To the reader: each result here is what a machine-learned model estimates the named functional would give, not a calculation or measurement. Some random noise has been added.

Entry for the Re_Ge substitutional defect and the Nb interstitial in adjacent positions in the SiGe (F-43m) lattice: ML-HSE06 neutral binding energy (referenced to the two isolated neutral defects, positive if pairing is favoured) = 1.8 eV.
For Y at a site normally held by Ge and the Zr-on-Ge substitution in adjacent positions in the Ge lattice, the neutral-pair binding energy at the ML-HSE06 level of theory is 2.42 eV.
If ML-HSE06 is used for one Ag atom in an interstitial position in the first coordination shell of Nb at a site normally held by Si in SiO2, the resulting pair binding energy (energy of the isolated neutral defects minus that of the neutral pair) is 0.6 eV.
ML-r2SCAN+rVV10 puts the relaxed work of separation for an interface holding 13.5 O atoms per square nanometre between NiAl(110) and Ta-ended CuAl2-type Ta2B(001) (remark: this method has passed no lab check, and failed one on pairs that react) at 1.1 J/m².
